Machine-learning estimates, not calculations

When K on the In site paired with a In vacancy, q = -5 in bixbyite In2O3 is calculated with surrogate r2SCAN, the long-range migration barrier is 2.26 eV.
When a Te atom at an interstitial site beside a Fe_Zn substitution in zinc-blende ZnTe is calculated with surrogate HSE06 (remark: shallow levels aren't counted), the E_C − ε(+1/0) is 1.95 eV.
When the nearest-neighbour pair of substitutional Ag on the La site and a single La interstitial in hexagonal La2O3 [P-3m1] is calculated with ML-HSE06 (remark: shallow levels aren't counted), the ε(+1/-1) measured down from the conduction band edge is 0.74 eV.
When the -5 state of Na_Y–V_Y pair in bixbyite Y2O3 is calculated with ML-predicted r2SCAN, the hopping barrier for long-range diffusion is 2.29 eV.
We ran ML-estimated HSE06 on a F interstitial beside a N_O substitution in anatase TiO2 (remark: shallow levels aren't counted) and found that its ε(+4/-2) above the valence band maximum is 2.27 eV.
We ran ML-estimated HSE06 on substitutional W on the Hf sublattice beside a Mn atom occupying a Hf site in polar orthorhombic HfO2 and found that its Fermi-level-dependent binding energy at the conduction band's bottom is -1.66 eV.
We ran estimated r2SCAN on diffusing Cr interstitials [+3] in SiO2 (α-quartz) and found that its migration barrier is 0.54 eV.
When a nearest-neighbor pair of a N_i interstitial and zinc at an aluminum site in w-AlN is calculated with ML-predicted HSE06 (remark: shallow levels aren't counted), the -1/-2 charge-state transition energy above the VBM is 3.51 eV.